Calculated results with some random noise added

Task: estimate the approximate HSE result for the hydrogen-hydrogen pair (H$_{i}$–H$_{i}$) in 3C-GaP (remark: at or just beyond a band edge in HSE06).
Answer: (2+/0) level relative to the valence band maximum -0.16 eV

Q: What does approximate HSE give for the vacancy-vacancy pair (V$_{Ge}$–V$_{Ge}$) in diamond-cubic Ge [No. 227]?
A: The (3-/4-) level relative to the valence band maximum is 0.78 eV.

Q: What does approximate HSE give for N on S's site next to O on S's site in 2H-WS2 [P63/mmc] (remark: N_S–O_S(0) has its parts in two layers)?
A: The (0/-) level relative to the valence band maximum is 0.08 eV.

Q: What does approximate HSE give for the boron-carbon pair (B$_{Si}$–C$_{Si}$) in β-Si$_{3}$N$_{4}$?
A: The (0/-) level relative to the valence band maximum is 1.16 eV.

Q: What does approximate HSE give for Sc on Al's site in wurtzite AlN [P63mc] (remark: at or just beyond a band edge in HSE06)?
A: The (0/-) level relative to the valence band maximum is 5.34 eV.

Q: What does approximate HSE give for La on Hf's site next to Y on Hf's site in HfZrO4 [Pc] (an ordered alloy) (remark: the host may rearrange around La_Hf–Y_Hf(+1))?
A: The (+/0) level relative to the valence band maximum is 0.62 eV.

Task: estimate the approximate HSE result for the nitrogen-scandium pair (N$_{O}$–Sc$_{Hf}$) in monoclinic HfO$_{2}$ (remark: N_O–Sc_Hf(+3) has rearranged away from the named sites).
Answer: (3+/2+) level relative to the valence band maximum 1.84 eV

Task: estimate the approximate HSE result for Al vacancy in θ-Al2O3 [C2/m].
Answer: (0/-) level relative to the valence band maximum 0.71 eV